# Machine-learning estimates for possibly hypothetical materials

We ran ML-HSE06+SOC on the Si0.71875Ge0.21875Sn0.0625/In0.0625Al0.9375As heterojunction, pseudomorphic on Si0.375Ge0.625(001) (remark: this method failed a lab check) and found that its CBM of In0.0625Al0.9375As relative to Si0.71875Ge0.21875Sn0.0625 is 0.3 eV.

We ran ML-r2SCAN on ScTa5C5 in Cm and found that its shear modulus is 181 GPa.

We ran ML-r2SCAN on HfC2 in I4/mmm, tetragonal and found that its bulk modulus is 217 GPa.

We ran ML-r2SCAN+rVV10 on Mg(0001) bonded to Mo2N(001) (remark: this method failed a lab check) and found that its work of separation W_sep is 2.2 J/m2.

When YAlGe2 in Cmcm, orthorhombic is calculated with ML-r2SCAN, the bulk modulus is 78 GPa.

When the (10-10) surface of LaPt2Sc3 in P6/mmm is calculated with ML-RPBE, the RPBE adsorption energy of OH is -2.3 eV.

We ran ML-r2SCAN on SrGaF5 in P212121, orthorhombic and found that its m_h* is 19 m_e.

When BaMn2O4 in Pbcm is calculated with ML-r2SCAN+U, with HSE06's ε∞, the low-frequency dielectric constant is 14.